A fitted model's guesses for materials that may not exist (not simulated directly):

| Compound | Space group | Functional | Rigidity modulus [GPa] |
|---|---|---|---|
| ReSi$_{2}$SnB$_{2}$O$_{4}$ | No. 43 | ML-GGA-PBEsol | 47.7 |
| YCo2IrSi2 | I-4m2 | ML-r²SCAN | 112 |
| OsAs$_{2}$Se | No. 14 | ML-r²SCAN | 87 |
| Ga$_{2}$AuMgSr | No. 44 | ML-r²SCAN | 30.7 |
| Ta$_{2}$Si$_{3}$Ir | No. 194 | ML-r²SCAN | 109 |
| ordered Ba$_{0.5}$Ca$_{0.5}$Mg$_{0.5}$Zn$_{0.5}$ | No. 216 | ML-r²SCAN | 14.0 |
| RuMnHf | No. 63 | ML-r²SCAN | 87 |
| Ga$_{9}$TaKSe$_{13}$S | No. 186 | ML-r2SCAN+rVV10 | 16.0 |
| MoBaN$_{2}$ | No. 160 | ML-r²SCAN | 70 |
| RhRuTi$_{2}$ | No. 123 | ML-r2SCAN+rVV10 | 80 |
| ordered Sn$_{0.125}$Ge$_{0.5}$Si$_{0.375}$ | No. 38 | ML-r2SCAN+rVV10 | 56 |
| Rh$_{3}$HfC | No. 221 | ML-r²SCAN | 63 |
| Sn$_{4}$Mo$_{3}$ | No. 139 | ML-r²SCAN | 85 |
| ordered CaSn$_{0.9375}$Si$_{0.0625}$O$_{3}$ | No. 2 | ML-r²SCAN | 89 |
| SnLi$_{5}$Sb$_{3}$ | No. 15 | ML-r²SCAN | 17.4 |
| C$_{4}$H$_{8}$AsOPS$_{2}$ | No. 2 | ML-r2SCAN+rVV10 | 6.5 |
| TmLiSe$_{2}$ | No. 166 | ML-r2SCAN+rVV10 | 31.3 |
| HfCuNaS$_{3}$ | No. 62 | ML-r²SCAN | 25.2 |
| TiIr2Pt | P4/nmm | ML-r²SCAN | 167 |
| ZnSc$_{2}$Na$_{2}$Ge$_{2}$Se$_{8}$S | No. 44 | ML-r2SCAN+rVV10 | 17.2 |
| Al$_{3}$ZnZr$_{2}$ | No. 194 | ML-r²SCAN | 94 |
| NbInO$_{3}$ | No. 14 | ML-r²SCAN | 35.2 |
| GaIr$_{5}$W$_{4}$ | No. 123 | ML-r²SCAN | 182 |
| NiTa$_{4}$B$_{3}$S$_{3}$N | No. 123 | ML-r²SCAN | 67 |